{"compound": "tetragonal CaSnSi₂Sb₄", "space_group": "I4̄", "system": "at 300 K", "method": "ML-DFT-r2SCAN", "lattice thermal diffusivity (D_lat) [mm²/s]": 0.70}